A fitted model's guesses.

When BL TaNi2S2 is calculated with ML-r2SCAN+rVV10 (remark: this method failed a lab check), the work of separation W_sep is 0.38 J/m2.
When the (001) facet of rubidium thorium vanadium oxide RbThVO4 [No. 129] is calculated with ML-r2SCAN, the ionization potential is 1.2 eV.
We ran ML-HSE06 on the (010) facet of Cs2Sc2Te6O16 [No. 2] (from the bulk band edges) and found that its ionization potential is 6.3 eV.
We ran ML-r2SCAN+rVV10 with HSE06 band edges on a film of rhombohedral AgScO2(11-20) on tetragonal Ba2ZnN2(001) and found that its hole barrier from the film into the substrate is -1.6 eV.
We ran ML-r2SCAN+rVV10 on the (310) facet of Ba-Ir-Bi compound BaIr4Bi12 [No. 204] and found that its γ_surf is 0.9 J/m2.
When the strontium silver titanium sulfide SrAg2TiS4 [No. 23] is calculated with ML-r2SCAN and r2SCAN+rVV10, the low-frequency dielectric constant is 17.
When the junction between GaAs0.4375P0.5625 and In0.5Ga0.5As0.375P0.625, (001) orientation, at the in-plane lattice constant of InP is calculated with ML-HSE06+SOC (remark: this method failed a lab check), the electron barrier from the first layer into the second layer is -0.1 eV.
When copper(II) metavanadate (CuV2O6) [No. 12] is calculated with ML-r2SCAN+U+rVV10, the heat of formation is -2.0 eV per atom.